amorphous silicon aluminum oxynitride (Si0.86Al0.14O0.735N0.797); ML-r2SCAN+rVV10 (remark: a learned potential made the glass); mass density (ρ): 2.81 g cm⁻³
amorphous Ni0.54Mo0.25Si0.21; ML-r²SCAN (remark: a learned potential made the glass); mass density (ρ): 8.45 g cm⁻³
amorphous In0.51Te0.49; ML-r2SCAN+rVV10 (remark: a learned potential made the glass); mass density (ρ): 5.60 g cm⁻³
a-Zr-Mg-O (cation ratio Zr:Mg = 85:15); ML-r2SCAN+rVV10 (remark: a learned potential made the glass); mass density (ρ): 5.26 g cm⁻³
amorphous Fe61B25Hf3Ni11; ML-r²SCAN (remark: a learned potential made the glass); mass density (ρ): 7.82 g cm⁻³
amorphous As25Ge59Se16; ML-r2SCAN+rVV10 (remark: a learned potential made the glass); mass density (ρ): 5.03 g cm⁻³
amorphous Zr43Si25La20Al12 oxide; ML-r2SCAN+rVV10 (remark: a learned potential made the glass); mass density (ρ): 4.70 g cm⁻³
amorphous Te0.56S0.25Ge0.19; ML-r2SCAN+rVV10 (remark: a learned potential made the glass); mass density (ρ): 4.72 g cm⁻³